Properties predicted by machine learning.

Within ML-HSE06, orthorhombic SrHF3 in Cmce is found to have a predicted Eg of 9.62 eV.

amorphous Au81Si9Zr7Ta3 oxide was studied in ML-r2SCAN+rVV10 (remark: a learned potential made the glass), where its ΔEf equals -1.21 eV per atom.

triclinic Ga3C in P-1 was studied in ML-r2SCAN, where its enthalpy of formation equals 0.01 eV per atom.

orthorhombic Cl3P2F4 in C222 was studied in ML-r2SCANh, where its predicted Eg equals 4.30 eV.